Surrogate-model predictions (not simulated directly)

ML-RPBE gives a (102) slab of SnGa2ZnAs4 (I-42m) an adsorption energy of O by RPBE of 1.05 eV.

ML-HSE06 + SOC gives InAs0.4375P0.5625/AlAs0.75Sb0.25 on GaP0.3125Sb0.6875(001) (remark: this method failed a lab check) a hole barrier from the first layer into the second of -0.03 eV.

ML-r2SCAN+rVV10 with HSE06 band edges gives Pm-3m PAl3(100) on F-43m VFeSb(100) (remark: this method failed a lab check) an electron barrier of 0.53 eV.

ML-r2SCAN+rVV10 predicts that amorphous Al57Ta21Zn15Ni7 oxide (remark: a learned potential made the glass) has a density of 5.12 g/cm³.